Surrogate-model predictions

crystal & symmetry & case & method & remark & result \\
\hline
m-ZrO$_{2}$ & - & substitutional lutetium impurity at the zirconium site next to a substitutional strontium impurity at the zirconium site & surrogate HSE06 hybrid DFT & shallow levels aren't counted & transition level above valence band (0/-1) 0.83 eV \\
ZnO & P63mc & Zr migration by the interstitial mechanism, wurtzite, charge +2 & ML-r2SCAN meta-GGA & - & migration barrier 1.18 eV \\
β-Si3N4 & P63/m & C on N's site next to Sb on Si's site & ML-estimated HSE06 hybrid DFT & - & binding energy (positive if they attract) (between neutral defects) 3.59 eV \\
θ-Al$_{2}$O$_{3}$ & - & oxygen-vacancy-assisted migration of oxygen-site tellurium, +2 charge state & estimated r2SCAN meta-GGA & - & migration barrier 2.93 eV \\
rhombohedral AlLaO$_{3}$ & - & interstitial molybdenum (Mo$_{i}$) diffusion, +6 charge state & surrogate r2SCAN meta-GGA & - & migration barrier 3.41 eV \\
diamond-cubic Ge & - & substitutional antimony next to interstitial cobalt & ML-predicted HSE06 hybrid DFT & - & binding energy (positive if they attract) (between neutral defects) -0.15 eV \\
hexagonal La$_{2}$O$_{3}$ & P$\bar{3}$m1 & substitutional carbon impurity at the lanthanum site next to an oxygen interstitial & ML-predicted HSE06 hybrid DFT & shallow levels aren't counted & transition level above valence band (-3/-5) 4.42 eV \\
HfSiO$_{4}$ & I4$_{1}$/amd & substitutional tungsten impurity at the hafnium site next to an oxygen monovacancy & ML-predicted HSE06 hybrid DFT & - & binding energy (positive if they attract) (W_Hf(+1) + v_O(0) → W_Hf–v_O(+1)) 1.25 eV \\
β-Ga$_{2}$O$_{3}$ & C2/m & substitutional silver impurity at the gallium site next to interstitial cobalt & ML-HSE06 hybrid DFT & - & binding energy (positive if they attract) (Ag_Ga(-1) + Co_i(+2) → Ag_Ga–Co_i(+1)) 1.48 eV \\
4H-SiC & P6$_{3}$mc & substitutional aluminum impurity at the carbon site next to a substitutional fluorine impurity at the carbon site & estimated HSE06 hybrid DFT & shallow levels aren't counted & transition level below conduction band (0/-1) 0.08 eV \\
bulk 2H-WSe$_{2}$ & - & interstitial gallium (Ga$_{i}$) diffusion, +3 charge state & estimated HSE06 hybrid DFT & - & migration barrier 1.14 eV \\
wurtzite AlN & - & substitutional silicon impurity at the aluminum site next to interstitial vanadium & surrogate HSE06 hybrid DFT & shallow levels aren't counted & transition level above valence band (+1/0) 4.48 eV \\
cubic diamond (C) & - & substitutional bromine next to substitutional nitrogen & surrogate HSE06 hybrid DFT & - & binding energy (positive if they attract) (Br_C(+1) + N_C(+1) → Br_C–N_C(+2)) 1.26 eV \\
zinc-blende Si$_{0.5}$Ge$_{0.5}$ & - & substitutional barium impurity at the silicon site next to interstitial oxygen, ordered alloy & ML-predicted HSE06 hybrid DFT & shallow levels aren't counted & transition level above valence band (0/-1) 0.76 eV \\
m-HfO$_{2}$ & - & substitutional beryllium impurity at the hafnium site next to a substitutional zirconium impurity at the hafnium site & surrogate HSE06 hybrid DFT & shallow levels aren't counted & transition level above valence band (+1/0) 0.72 eV \\
molybdenite (MoS$_{2}$) & P6$_{3}$/mmc & substitutional sodium impurity at the molybdenum site next to a substitutional niobium impurity at the molybdenum site & estimated HSE06 hybrid DFT & - & binding energy (positive if they attract) (Na_Mo(-1) + Nb_Mo(-1) → Na_Mo–Nb_Mo(-2)) -0.19 eV \\